Machine-learning estimates, not calculations

Pmmn Cu3Al(100) on Pnma Ni3B(010) by ML-r2SCAN+rVV10 -> work of separation 4.32 J m-2
MoC(10−10) (tungsten carbide structure) with a Ce(001) overlayer by ML-r2SCAN+rVV10 (remark: this method has passed no lab check, and failed one on pairs that react) -> work of separation 4.19 J m-2